Rough figures, taken from calculations and perturbed at random

We ran approximate HSE06 on C on O's site next to N on O's site in monoclinic ZrO2 (space group P21/c) (remark: a level of C_O–N_O may be missing) and found that its charge-conserving binding energy for C_O(+2) + N_O(-1) → C_O–N_O(+1) is 2.39 eV. We ran approximate HSE06 on Si at a Ga site beside F at a N site in wurtzite GaN and found that its binding energy (positive if they attract) (Fermi level at the valence band's top) is -1.34 eV. We ran approximate HSE06 on C on O's site next to interstitial H in monoclinic HfO2 and found that its binding energy (positive if they attract) (C_O(0) + H_i(+1) → C_O–H_i(+1)) is 1.99 eV.